ML-r2SCAN+rVV10 predicts that a-(HfO2)0.583(Lu2O3)0.258(La2O3)0.066(SiO2)0.093 (remark: a learned potential made the glass) has an E_form of -3.71 eV per atom.
ML-r2SCAN+rVV10 gives a-(HfO2)0.579(SiO2)0.368(Sc2O3)0.037(Al2O3)0.016 (remark: a learned potential made the glass) an E_form of -3.42 eV per atom.